ZnAl2SiP4 [I-42m], temperature: 300
functional: ML-r²SCAN+rVV10
mean lattice thermal conductivity with one isotope of each element at 300 K by the Boltzmann equation in r2SCAN: 37 W/(m K)

ZnCuSnTe6Os [C2], temperature: 300
functional: ML-r²SCAN
mean lattice thermal conductivity with one isotope of each element at 300 K by the Boltzmann equation in r2SCAN: 2.63 W/(m K)

Mg2TaPN4 [Pmn2_1], for T = 300 K
functional: ML-r²SCAN
isotopically pure lattice thermal conductivity: 28.3 W/(m K)

orthorhombic perovskite NaOsO3, for T = 300 K
functional: ML-r²SCAN
isotopically pure lattice thermal conductivity: 9.5 W/(m K)

YSn6Ru3IrTe6 [R3]
functional: ML-r²SCAN
mean lattice thermal conductivity with one isotope of each element at 300 K by the Boltzmann equation in r2SCAN: 1.89 W/(m K)

NiSi(BO3)2 [R-3], for T = 300 K
functional: ML-r²SCAN+U
isotopically pure lattice thermal conductivity: 26.5 W/(m K)

LuZn3MoIO7 [P63mc], at 300 K
functional: ML-r²SCAN
isotopically pure lattice thermal conductivity: 3.4 W/(m K)

CaSi2NbO7 [C2], for T = 300 K
functional: ML-r²SCAN
isotopically pure lattice thermal conductivity: 3.8 W/(m K)